Approximate values from a learned model (not calculations).

- Ce(001) on TiO2-ended BaTiO3(001) (cubic perovskite structure): ML-r2SCAN+rVV10 with HSE06 band edges n-type Schottky barrier -0.20 eV
- Zr(0001) on YF3(010) (β-YF3 structure): ML-r2SCAN+rVV10 with HSE06 band edges n-type Schottky barrier 3.00 eV
- Pb(001)/Na2O(110) interface: ML-r2SCAN+rVV10 with HSE06 band edges n-type Schottky barrier 0.80 eV
- CuAu(101)/Y2SiO5(−111) interface: ML-r2SCAN+rVV10 with HSE06 band edges n-type Schottky barrier 3.38 eV
- Sn(100)/InTaO4(010) interface: ML-r2SCAN+rVV10 with HSE06 band edges n-type Schottky barrier 1.79 eV
- Al3Sc(111)/AlN(10−10) interface: ML-r2SCAN+rVV10 with HSE06 band edges n-type Schottky barrier 2.55 eV
- Cu(001) on Na2O(110) (antifluorite structure): ML-r2SCAN+rVV10 with HSE06 band edges n-type Schottky barrier 0.82 eV
- Ir(001)/4H-type SiC(11−20) interface: ML-r2SCAN+rVV10 with HSE06 band edges n-type Schottky barrier 1.78 eV
- RuAl(110)/Sr-terminated SrHfO3(010) interface: ML-r2SCAN+rVV10 with HSE06 band edges n-type Schottky barrier 2.39 eV
- CuAu(101)/polar orthorhombic hafnia-type ZrO2(100) interface: ML-r2SCAN+rVV10 with HSE06 band edges n-type Schottky barrier 1.53 eV
- Sn(100)/SrF2(111) interface: ML-r2SCAN+rVV10 with HSE06 band edges n-type Schottky barrier 3.61 eV
- Zn(0001) on In2O3(110) (bixbyite structure): ML-r2SCAN+rVV10 with HSE06 band edges n-type Schottky barrier -0.18 eV
- RuAl(110) on AlF3(10−10) (rhombohedral trifluoride structure): ML-r2SCAN+rVV10 with HSE06 band edges n-type Schottky barrier 2.58 eV
- Ba(110)/TiO2-terminated BaTiO3(001) interface: ML-r2SCAN+rVV10 with HSE06 band edges n-type Schottky barrier -0.24 eV
- In(101) on BaSO4(001) (baryte structure): ML-r2SCAN+rVV10 with HSE06 band edges n-type Schottky barrier 3.70 eV
- Ca(001)/ThO2(111) interface: ML-r2SCAN+rVV10 with HSE06 band edges n-type Schottky barrier 1.08 eV
- Pd(001)/Cu2O(111) interface: ML-r2SCAN+rVV10 with HSE06 band edges n-type Schottky barrier 1.16 eV
- Al(111)/ZnGa2O4(001) interface: ML-r2SCAN+rVV10 with HSE06 band edges n-type Schottky barrier 0.22 eV
- V(110)/diamond-type C(111) interface: ML-r2SCAN+rVV10 with HSE06 band edges n-type Schottky barrier 3.98 eV
- Ce(001)/MgO(001) interface: ML-r2SCAN+rVV10 with HSE06 band edges n-type Schottky barrier 2.04 eV
- TiN(001)/KTaO3(110) interface: ML-r2SCAN+rVV10 with HSE06 band edges n-type Schottky barrier -0.65 eV
- Hf(0001)/CaTiO3(100) interface: ML-r2SCAN+rVV10 with HSE06 band edges n-type Schottky barrier -0.02 eV
- Cu(111) on SrMoO4(001) (scheelite structure): ML-r2SCAN+rVV10 with HSE06 band edges n-type Schottky barrier 0.94 eV
- Cu3Au(111)/NaCl(001) interface: ML-r2SCAN+rVV10 with HSE06 band edges n-type Schottky barrier 3.18 eV